# Predictions of a model fitted to DFT for materials that may not exist

Formula; Symmetry; System; Method; Remark; Result
Nb4W7; P21/c; -; ML-r²SCAN; -; plasma energy 6.32 eV
Sn2 Sr2 Zn3; C2/m, #12; -; ML-r²SCAN; -; estimated energy gap 0.00 eV
Fe1 Sc2 V1; F-43m, #216; -; ML-r²SCAN; -; plasma energy 3.07 eV
Cu4 Po4 Ti1; P-43m, #215; -; ML-r²SCAN; -; bulk elastic modulus 50.3 GPa
Cr1 Cu2 Se6 (40-1); C2/m, #12; -; ML-r2SCAN+rVV10; -; E_surf 0.33 J/m2
TcFe2Co; Cmcm; (010) surface; ML-r²SCAN; -; electron work function 4.72 eV
a-Si0.73Sr0.18Al0.09OxNy (N/(N+O) = 0.14); -; -; an ML model of a learned potential; -; mass density (ρ) 2.85 g/cc
In1 P3 Si1; Pnma, #62; Bi substituting for P (Bi_{P}); ML-HSE06; further charges may be stable; charge-state transition level (+/0) referenced to the VBM 0.10 eV
Ba3 Ir1 Pt2; P-3m1, #164; -; ML-r²SCAN; -; bulk elastic modulus 46.3 GPa
P63/mmc MoSe2(0001) on C2/m Ga2O3(100); -; -; ML-r2SCAN+rVV10; this method failed a lab check; separation work 0.41 J/m2
Cs1 S4 Si1 Tm1; P212121, #19; -; ML-r2SCAN+rVV10; -; bulk elastic modulus 28.9 GPa
Ag9 Au17 Nd1 (100); Imm2, #44; -; an ML model of the study of adsorption in HSE06+D4 (starting from r2SCAN's structures); -; energy of adsorption of sulfur from D4-corrected HSE06 -1.17 eV
Ba1 Cl6 Mg2; Pm, #6; -; ML-r2SCAN+D4; -; bulk elastic modulus 29.9 GPa
GaSb3O6; Cmc21; -; ML-r2SCANh; -; high-frequency relative permittivity 4.36
Cl6 Fr1 I3 K4 Se1; P21/c, #14; -; ML-r2SCAN and r2SCAN+rVV10; -; ε(0) 7.2
rhombohedral AlF3(01-12)/rhombohedral YOF(0001) interface; -; -; ML-r2SCAN+rVV10 with HSE06 band edges; -; valence-band edge of AlF3 above that of YOF -4.05 eV